Rough figures, taken from calculations and perturbed at random.

Entry for the InAs/GaSb₀.₁₂₅As₀.₈₇₅ heterojunction on InP(110): approximate HSE06 with spin–orbit coupling VBO (InAs − GaAs₀.₈₇₅Sb₀.₁₂₅) = 0.08 eV.
We consider the GaSb₀.₆₂₅As₀.₃₇₅/Al₀.₉₃₇₅Ga₀.₀₆₂₅As₀.₅Sb₀.₅ heterojunction on InAs₀.₃₁₂₅P₀.₆₈₇₅(110), for which the approximate HSE06 with spin–orbit coupling VBO (GaAs₀.₃₇₅Sb₀.₆₂₅ − Al₀.₉₃₇₅Ga₀.₀₆₂₅As₀.₅Sb₀.₅) is about 0.4 eV.
The value we adopt for the approximate HSE06 with spin–orbit coupling VBO (MgS − ZnS₀.₄₃₇₅Te₀.₅₆₂₅) of the MgS/ZnTe₀.₅₆₂₅S₀.₄₃₇₅ heterojunction on GaAs(001) is about -2.39 eV.
Next is Al0.875Ga0.125Sb/InAs0.75Sb0.25 on GaSb(001), where approximate HSE06 with spin–orbit coupling puts the VBO (Al₀.₈₇₅Ga₀.₁₂₅Sb − InAs₀.₇₅Sb₀.₂₅) at -0.12 eV.
At the approximate dielectric-dependent hybrid with spin–orbit coupling level, the VBO (BaTiO₃ − PbTiO₃) for the BaTiO₃/PbTiO₃ heterojunction on BaTiO₃(001) is -0.8 eV.
The approximate HSE06 with spin–orbit coupling prediction for the VBO (Al₀.₀₆₂₅Ga₀.₉₃₇₅As₀.₀₆₂₅Sb₀.₉₃₇₅ − In₀.₃₁₂₅Al₀.₆₈₇₅As₀.₃₇₅Sb₀.₆₂₅) of the Al₀.₀₆₂₅Ga₀.₉₃₇₅As₀.₀₆₂₅Sb₀.₉₃₇₅/In₀.₃₁₂₅Al₀.₆₈₇₅As₀.₃₇₅Sb₀.₆₂₅ heterojunction on GaSb(110) is about 0.3 eV.
